Estimated by a model fitted to DFT

ML-hybrid DFT (HSE06) predicts that interstitial Cu (Cu_i) diffusion in zinc-blende boron nitride [F-43m, cubic] (charge state 0) has a migration barrier of 0.57 eV.